Output of a DFT surrogate.

* Zr5Si3(10-10)/SnO2(100): ML-r2SCAN+rVV10 with HSE06 band edges (remark: this method failed a lab check) electron barrier -0.60 eV
* ZrH2(101)/BaSiN2(010): ML-r2SCAN+rVV10 with HSE06 band edges (remark: this method failed a lab check) electron barrier 3.68 eV
* Zr3Al3C5(0001)/ZnO(11-20): ML-r2SCAN+rVV10 with HSE06 band edges (remark: this method failed a lab check) electron barrier -0.06 eV
* FeCo(110)/cubic HfO2(110): ML-r2SCAN+rVV10 with HSE06 band edges (remark: this method failed a lab check) electron barrier 1.85 eV
* P4/mmm TiAl(101) on P63mc AlN(0001)B, fit 3: ML-r2SCAN+rVV10 with HSE06 band edges (remark: this method failed a lab check) electron barrier 1.79 eV
* Pnma Ru2Si(001) on Pnma GdGaO3(001): ML-r2SCAN+rVV10 with HSE06 band edges (remark: this method failed a lab check; 4f levels left out) electron barrier 2.32 eV
* Im-3m Li(100) on Fm-3m HgF2(111): ML-r2SCAN+rVV10 with HSE06 band edges (remark: this method failed a lab check) electron barrier -0.27 eV
* Re(0001)/CaZn2As2(0001): ML-r2SCAN+rVV10 with HSE06 band edges (remark: this method failed a lab check) electron barrier 0.57 eV